Rough figures, taken from calculations and perturbed at random.

[approximate HSE06 hybrid DFT] The highest transition-state energy among solute hops for migration of the F_{O}–v_{O} pair in ZrSiO4 (I41/amd, zircon-type, q = +3) (remark: The r2SCAN search in 324 sites also met a path whose top is at only about 2.3 eV) is 3.01 eV.
According to approximate HSE06 hybrid DFT, the E_bind for neutral pair from neutral constituents (positive = bound) for the Al_{Zr}–Sc_{Zr} complex in monoclinic ZrO2 (P21/c) (remark: the host may rearrange around Al_Zr–Sc_Zr(0)) equals about 1.35 eV.
With exchange and correlation described by approximate r2SCAN meta-GGA, the E(d = 3.23 Å) − E(nearest pair) for q = +3 (lowest found) for Al on Zn's site next to a vacancy of O in wurtzite ZnO (P63mc) is about -0.3 eV.
Modelling migration of the Nb_{Cu}–v_{Cu} pair in Cu (Fm-3m, fcc) with approximate r2SCAN meta-GGA, one finds that the Ea for diffusion is about 1.8 eV.
Approximate r²SCAN with HSE06 band edges ΦBn for BAs(001) with a ZrNi3 overlayer (remark: this method failed its lab check): about 1.07 eV.
